Properties predicted by machine learning for real and hypothetical materials (not calculations)

rhombohedral SrSn$_{2}$As$_{2}$(0001) on orthorhombic La$_{2}$TiO$_{5}$(010); ML-r²SCAN+rVV10 with HSE06 band edges (remark: this method failed a lab check); hole Schottky barrier: 3.32 eV
YCuAg2Pt2 in Cm; ML-r²SCAN; saturation magnetisation μ_0M_s: 0.025 T
RuTl$_{2}$O$_{2}$F$_{4}$ in No. 13; ML-r²SCAN shifted to the HSE06 gap; predicted onset energy in excess of the band gap E$_{g}$: 0.101 eV
Rh$_{2}$CoS$_{4}$ in No. 227; ML-r²SCAN+rVV10; predicted smallest same-k valence-to-conduction gap with SOC: 0.61 eV
Al$_{2}$ZrCa$_{5}$ in No. 55; ML-r²SCAN; cell volume per atom: 30.0 A^3/atom
AgLaSrSe$_{2}$S in No. 63; ML-r²SCAN+rVV10 and r²SCAN; frequency of the highest polar LO mode: 263 cm-1
Ir$_{4}$YP$_{12}$ in No. 204; ML-r²SCAN; √⟨v_F²⟩: 2.73 ×10⁵ m/s
Zn$_{2}$CdMg$_{2}$Se$_{5}$ in No. 44, evaluated at temperature T = 300 K; ML-r²SCAN+rVV10; phonon frequency below which 90% of the heat is carried: 89 cm-1